CsCuSe4 in P2 by ML-r2SCAN -> r2SCAN high-frequency relative permittivity 7.16
hexagonal In3AgC2O9 in P63/m, hexagonal by ML-HSE06, on the structure from r2SCAN -> high-frequency dielectric constant (HSE06) 3.35
ZnCd2As2O8 in I41/acd by ML-r2SCAN -> high-frequency dielectric constant ε∞ 3.60
apatite-type Ba5(PO4)3Cl by ML-r2SCAN -> high-frequency dielectric constant ε∞ 2.90
CaZnAs2O7 in P21/c by ML-r2SCAN -> r2SCAN high-frequency relative permittivity 3.17
Ba3Sc3Cu2O9 in P21 by ML-PBEsol+U -> high-frequency dielectric constant ε∞ 5.64
Mn5As4P25 in P-1 by ML-r2SCAN -> r2SCAN high-frequency relative permittivity 17.2
cubic Li3SbSe4 in P-43n, cubic by ML-HSE06 -> high-frequency dielectric constant ε∞ 4.62
rhombohedral HgMgSeS in R3m, rhombohedral by ML-HSEsol -> high-frequency dielectric constant ε∞ 6.10
triclinic C16H24B2P2 in P-1, triclinic by ML-r2SCAN -> r2SCAN high-frequency relative permittivity 2.80
Al10O11 in P-1 by ML-HSE06 -> high-frequency dielectric constant ε∞ 3.91
KYSiSe4 in P-1 by ML-r2SCAN -> r2SCAN high-frequency relative permittivity 4.85